Estimated by a model fitted to DFT

surrogate HSE06 gives an extra, interstitial H atom paired with a Li interstitial in polar orthorhombic HfO2 (remark: shallow levels aren't counted) a E(+2/0) − E_VBM of 3.82 eV.

ML-HSE06 predicts that C on Sc's site next to Ga on Sc's site in cubic Sc2O3 has an association energy for C_Sc(-3) + Ga_Sc(-2) → C_Sc–Ga_Sc(-5) of 0.51 eV.

surrogate HSE06 gives the Li_B-Y_B pair in c-BN a pair binding energy at total charge -2 of 0.25 eV.

surrogate HSE06 gives Mn on the Ga site paired with N substituting for O in β-Ga2O3 a E_B (neutral) of 0.17 eV.

ML-predicted HSE06 gives the first-neighbour pair formed by one As atom in place of a host In atom and a single Al atom replacing In in ZB InP a binding energy (positive if they attract) (Al_In(0) + As_In(+2) → Al_In–As_In(+2)) of -0.02 eV.

ML-HSE06 gives the Mn_Zn-V_Zn complex in wurtzite ZnO (remark: shallow levels aren't counted) a -1/-2 ionization level above the VBM of 1.94 eV.

ML-estimated HSE06 predicts that As on Hf's site next to Te on O's site in HfZrO4 (Pc) (an ordered alloy) has a binding energy (positive if they attract) (As_Hf(-3) + Te_O(0) → As_Hf–Te_O(-3)) of 1.32 eV.

estimated HSE06 gives a single Mn interstitial and an interstitial Ga atom side by side in wurtzite GaN (remark: shallow levels aren't counted) a ε(+5/+4) above the valence band maximum of 0.56 eV.